| Crystal | Space group | Method | Remark | Result |
|---|---|---|---|---|
| monoclinic Nd4Tm2NpBi2O11 | P21/c | ML-r²SCAN+U | 4f moments left out | largest spin moment within a sphere 2.76 μB |
| hexagonal Ni3Ge | P6322 | ML-r2SCAN | - | reflectance (450 nm) 48.9 % |